Estimates, from a fitted model

Columns: ML-estimated band gap [electron volts]; ML-estimated Debye temperature [K]
GeO12P4Rb4 is 6.20 321
LiTiAg3Te4 is 1.36 146
FeGe2LiN4 is 2.12 577
BiCeP2S8 is 1.72 228
CdNa2Se6Si2 is 2.69 187
KAsO0.14Se1.86 is 1.81 159
Cs4Sn3PbF12 is 3.83 171
trigonal Sr1.812H2.618Br0.85I0.15 (P-3m1, #164) is 3.23 287
Ag2CdSnTe4 is 0.70 156
Nd2O11Zr4 is 4.70 496
orthorhombic Mn0.49Zn0.51GeN2 (Pna21, #33) is 2.62 540
CsCoS2 is 1.22 204
NaNb3(BiO3)4 is 3.05 323
Mg6PdO8 is 2.86 701
Si0.11Ir0.89S2 is 1.28 334
Ag2GeSe4Zn is 1.61 197